Machine-learning estimates, not calculations

Formula	Symmetry	System	Theory	Remark	Result
alpha-aluminum oxide	R-3c	O_i-C_O associate	ML-estimated HSE06	shallow levels aren't counted	(2+/3+) level relative to the valence band maximum 2 eV
HfO2	Pca21	P on Hf's site next to Ti on Hf's site	estimated HSE06	-	binding energy Eb (positive means attraction) for (P_Hf-Ti_Hf)[0] formed from P_Hf[+] + Ti_Hf[-] 0.44 eV
hexagonal lanthana	-	Hf_La-C_La associate	ML-HSE06	shallow levels aren't counted	(2+/3+) level's depth below the conduction band minimum 4.82 eV
ordered Hf0.5Zr0.5O2	Pc	Mg_Zr-As_O associate, chemically ordered alloy	estimated HSE06	shallow levels aren't counted	(3+/5+) level relative to the valence band maximum 1.42 eV
wurtzite aluminum nitride	P6_3mc	Cr_i-Mn_Al associate	surrogate HSE06	-	binding energy Eb (positive means attraction) for (Mn_Al-Cr_i)[-] formed from Mn_Al[-] + Cr_i[0] 0.81 eV
hafnon (hafnium orthosilicate)	-	Zn_Si-Sn_Hf associate	ML-HSE06	-	binding energy Eb (positive means attraction) for (Sn_Hf-Zn_Si)[-] formed from Sn_Hf[0] + Zn_Si[-] 0.3 eV
rutile stannic oxide	-	Mg_Sn-Ge_Sn associate	surrogate HSE06	shallow levels aren't counted	(-/0) level relative to the valence band maximum 1 eV
α-quartz silicon dioxide	P3_221	Sc_Si-Ge_Si associate	surrogate HSE06	shallow levels aren't counted	(0/+) level relative to the valence band maximum 0.36 eV